{"compound": "Al4Zn2Pt", "space_group": "Cmcm, No. 63", "method": "ML-r²SCAN", "plasma frequency [eV]": 5.31}
{"compound": "PbGeO3/PbSnO3 heterojunction, coherently strained to (001)-oriented SrTiO3", "method": "an ML model of a dielectric-dependent hybrid with spin–orbit coupling", "remark": "this method failed a lab check", "conduction band offset Ec(second layer) − Ec(first layer) [eV]": 2.05}
{"compound": "Al0.3125Ga0.6875P/In0.125Al0.875As on GaP(001)", "method": "ML-HSE06 with spin–orbit coupling", "remark": "this method failed a lab check", "conduction band offset Ec(second layer) − Ec(first layer) [eV]": -0.33}
{"compound": "Be2PbO4", "space_group": "P1", "method": "ML-r²SCAN", "average lattice thermal conductivity κL at 300 K without isotope scattering (Boltzmann transport equation, r2SCAN) [W/(m·K)]": 7.7}